Estimates, from a fitted model

For each compound: ML-estimated total thermal conductivity [W/(m K)]; ML-estimated atomic volume Ω [Å³/atom]; ML-estimated bulk modulus [gigapascals]
B0.95Ti0.05: 55 7.45 230
Se0.92Te0.08: 0.96 27.6 16
Ge2Mo5P: 14.2 14.57 240
Ti3Ni3Sb4: 4.58 17.22 120
CuCr0.6Sn1.4S4: 1.09 19.70 67
CdO0.9F0.1: 4.26 13.45 140
GeLi2O6S: 3.42 10.74 63
ClLuS: 3.94 25.5 32